| Formula | Space group | Functional | Remark | Predicted band gap [eV] |
|---|---|---|---|---|
| MgZnSi2P4 | I-4 | ML-DD-RSH-CAM with spin-orbit coupling | - | 2.12 |
| Ca3Al3TaSi2O14 | P321 | ML-DD-r²SCANH with spin-orbit coupling | - | 8.06 |
| TbBiO2Cl2 | P4mm, #99 | ML-HSE | 4f levels left out | 3.84 |
| Ti9Te4WS16 | P-1, #2 | ML-HSE | - | 0.00 |
| AgCu2AsS4 | I-4, #82 | ML-HSE06 with spin-orbit coupling | - | 1.08 |
| P3Cr2O6F3 | P6_3/mmc, #194 | ML-HSE | - | 3.97 |
| Bi2TeS2 | P3m1, #156 | ML-HSE | - | 1.21 |
| HgCd3Te4 | I-42m, #121 | ML-DD-r²SCANH with spin-orbit coupling | - | 1.08 |
| Zn13SnTe14 | P3m1 | ML-HSE | - | 1.29 |
| Li4Mg3Hg3S10 | Cmcm, #63 | ML-DD-r²SCANH with spin-orbit coupling | - | 2.68 |
| SrAgScTe2S | Cmcm, #63 | ML-HSE | - | 1.18 |
| AuSb2H4F16 | P-1, #2 | ML-HSE | - | 3.41 |